Estimates from a network trained on simulations for possibly hypothetical materials (not first-principles results)

1. a-Sn22.3La18.3O33.8N25.5: ML-r²SCAN (remark: a learned potential made the glass) static dielectric constant 23.0
2. amorphous As27Sb32Se41: ML-r2SCAN with HSE06's shift (remark: a learned potential made the glass; this method failed a lab check) estimated Tauc gap 0.94 eV